AuGa2 on ZnO(000-1)
functional: ML-DFT (r2SCAN)
energy per unit interface area: 0.69 J/m2

AlGaAs2(110) covered by Mo2N
functional: ML-DFT (r2SCAN)
energy per unit interface area: 1.27 J/m2

HfW2 on InGaP2(001)
functional: ML-DFT (r2SCAN)
energy per unit interface area: 0.05 J/m2

β-Ga2O3(001) covered by Nb3Os
functional: ML-DFT (r2SCAN)
energy per unit interface area: -0.40 J/m2

β-Ga2O3(-201) covered by ScIr
functional: ML-DFT (r2SCAN)
energy per unit interface area: -1.64 J/m2

Ga2AsSb(001) covered by ScRe2
functional: ML-DFT (r2SCAN)
energy per unit interface area: 0.31 J/m2

ZrPd3 on diamond(111)
functional: ML-DFT (r2SCAN)
energy per unit interface area: 3.94 J/m2

ZrNi2Si2 on c-BN(110)
functional: ML-DFT (r2SCAN)
energy per unit interface area: 3.47 J/m2

InGaP2(001) covered by Hf2Pd
functional: ML-DFT (r2SCAN)
energy per unit interface area: -0.23 J/m2

AlN(000-1) covered by YRh
functional: ML-DFT (r2SCAN)
energy per unit interface area: 1.67 J/m2

Si(111) covered by Nb6C5, with N segregated at the interface
functional: ML-DFT (r2SCAN)
energy per unit interface area: 0.55 J/m2

AlAs(110) covered by TiC
functional: ML-DFT (r2SCAN)
energy per unit interface area: 0.93 J/m2

6H-SiC(000-1) covered by Os
functional: ML-DFT (r2SCAN)
energy per unit interface area: 2.02 J/m2

Si(111) covered by LaPt5, with P segregated at the interface
functional: ML-DFT (r2SCAN)
energy per unit interface area: -0.77 J/m2

GaN(000-1) covered by VPt2
functional: ML-DFT (r2SCAN)
energy per unit interface area: 1.70 J/m2

In2AsP(110) covered by YCu2
functional: ML-DFT (r2SCAN)
energy per unit interface area: -0.99 J/m2

TaN on AlGaN2(10-10)
functional: ML-DFT (r2SCAN)
energy per unit interface area: -0.97 J/m2

BP(110) covered by Fe2P
functional: ML-DFT (r2SCAN)
energy per unit interface area: 2.62 J/m2

O-terminated diamond(001) covered by Hf5Ga3
functional: ML-DFT (r2SCAN)
energy per unit interface area: -5.38 J/m2

c-BN(110) covered by Ti4P3
functional: ML-DFT (r2SCAN)
energy per unit interface area: 3.25 J/m2

AlN(0001) covered by ZrCu5
functional: ML-DFT (r2SCAN)
energy per unit interface area: 1.68 J/m2

GaP(110) covered by Pt2Sn3
functional: ML-DFT (r2SCAN)
energy per unit interface area: 0.88 J/m2

GaAs(001) covered by MoN
functional: ML-DFT (r2SCAN)
energy per unit interface area: -2.16 J/m2

Ho on α-Ga2O3(0001)
functional: ML-DFT (r2SCAN)
energy per unit interface area: -7.05 J/m2